Properties predicted by machine learning for real and hypothetical materials (not simulated directly):

ML-r²SCAN run on tetragonal GaZrNbO6 (P42nm) finished: static dielectric constant = 42.8
ML-GGA-PBEsol run on tetragonal lead titanate (P4mm), (102) facet finished: surface energy γ = 0.89 J/m2
ML-HSE run on tetragonal Cu4Te2Se3S3 (I41/amd) finished: estimated energy band gap = 0.00 eV
ML-r²SCAN run on a-Ge0.17Sb0.08Te0.43Se0.32 (remark: a learned potential made the glass) finished: dielectric constant κ (static) = 19.6
ML-r²SCAN with HSE06 band edges run on orthorhombic CdBeO2 (Pna21), native cadmium interstitial (remark: further charges may be stable) finished: E(0/1-) - E_VBM = 3.29 eV
ML-r²SCAN+rVV10 run on NaBa3SbO6 (R-3c) finished: shear elastic modulus = 48.5 GPa
ML-HSE run on monoclinic K2NbBr4Cl2 (C2/m) finished: estimated energy band gap = 1.64 eV
ML-r²SCAN+rVV10 with HSE06 band edges run on cubic calcium sulfide (100) on top of hexagonal InGaO3(10-10), lattice match 2 finished: VBO (film − the substrate) = 1.41 eV